Machine-learning estimates, not calculations

1. monoclinic hafnium(IV) oxide in P2_1/c, tantalum–tungsten complex (Ta_{Hf}–W_{Hf}): ML-predicted HSE06 (remark: shallow levels aren't counted) (3+/2+) defect level below the bottom of the conduction band 3.06 eV
2. 4H-SiC in P63mc, Mg on Si's site next to interstitial Ni: estimated HSE06 (remark: shallow levels aren't counted) (1+/0) defect level below the bottom of the conduction band 2.89 eV
3. HfZrO4 in Pc, interstitial Cr next to interstitial Li, an ordered alloy: estimated HSE06 (remark: shallow levels aren't counted) (4+/3+) defect level above the top of the valence band 1.94 eV
4. Si (elemental silicon), diffusion of interstitial selenium, 2+ charge state: ML-predicted r2SCAN migration barrier 1.45 eV